amorphous Si60P21Pt19 oxide | ML-r2SCAN+rVV10 (remark: a learned potential made the glass) | formation energy: -2.52 eV/atom
amorphous Mo67Y33 | ML-DFT-r2SCAN (remark: a learned potential made the glass) | formation energy: 0.32 eV/atom